Rough figures, taken from calculations and perturbed at random

## 4H-SiC, silicon vacancy beside scandium replacing a silicon atom
approximate HSE06 results
remark: Sc_Si–v_Si(-1) can rearrange into a lower defect; Sc_Si–v_Si can rearrange into a lower defect; v_Si can rearrange into a lower defect
charge-conserving binding energy for Sc_Si(-1) + v_Si(0) → Sc_Si–v_Si(-1): 0.35 eV

## α-Al2O3 (R-3c), Mg_Al-Zn_Al pair
approximate HSE06 results
stabilization energy of the pair in Mg_Al(-1) + Zn_Al(0) → Mg_Al–Zn_Al(-1): 0 eV

## hexagonal GaN, Mn at a site normally held by Ga and substitutional Mg on the Ga site side by side
approximate HSE06 results
fixed-charge binding energy (q = -1): 0.23 eV

## bulk hexagonal BN, nearest-neighbor pair of N on the B site and an Al atom occupying a B site
approximate HSE06 results
remark: N_B(+2) may not be converged
complex binding energy, Al_B(0) + N_B(+2) → Al_B–N_B(+2): 0.86 eV

## diamond cubic Si (Fd-3m), complex of substitutional boron on the silicon sublattice and substitutional platinum on the silicon sublattice
approximate HSE06 results
binding energy (positive if they attract) (between neutral defects): 0.92 eV

## crystalline InGaZnO4, with Ga and Zn ordered in rows, Sn at a site normally held by Ga paired with a single In vacancy at nearest-neighbour distance
approximate HSE06 results
remark: Sn_Ga–v_In(+2) can rearrange into a lower defect; the host may rearrange around Sn_Ga–v_In(+2); a lower state of Sn_Ga–v_In(+2) may be missing; Sn_Ga–v_In can rearrange into a lower defect; the host may rearrange around v_In(0)
binding energy associated with Sn_Ga(+1) + v_In(0) + h⁺ → Sn_Ga–v_In(+2): 0.76 eV

## α-quartz SiO2, complex of boron replacing a silicon atom and a Mg_Si substitution
approximate HSE06 results
energy released by the reaction B_Si(-1) + Mg_Si(-1) → B_Si–Mg_Si(-2): 0.5 eV

## m-HfO2, W in place of one Hf atom beside S in place of one O atom
approximate HSE06 results
remark: some electrons of S_O–W_Hf(-3) may be the host's own; some electrons of W_Hf(-3) may be the host's own; a level of S_O–W_Hf may be missing
fixed-charge binding energy (q = -3): 1.16 eV

## β-Ga2O3, complex of Ti at a Ga site and a Zn atom occupying a Ga site
approximate HSE06 results
equilibrium binding energy at the conduction band's bottom: 0.08 eV

## m-ZrO2, Ca_Zr-Ca_Zr complex
approximate HSE06 results
remark: the host may rearrange around Ca_Zr–Ca_Zr(0); the host may rearrange around Ca_Zr(0)
fixed-charge binding energy for Ca_Zr(0) + Ca_Zr(0) → Ca_Zr–Ca_Zr(0): 0 eV

## diamond-cubic Ge (Fd-3m), Si_Ge-F_i complex
approximate HSE06 results
energy gain upon Si_Ge(0) + F_i(-1) → Si_Ge–F_i(-1): 0.12 eV

## β-Si3N4 (P63/m), O on N's site next to Si on N's site
approximate HSE06 results
binding energy at E_F = mid-gap: 0.11 eV